## hexagonal K3Ta3O12B2 in P-62m
ML-HSE06 results
optical dielectric constant: 3.68

## (10-12)-oriented hexagonal SnCuU surface in P6_3mc
ML-RPBE results
E_ads(H) from RPBE: -0.58 eV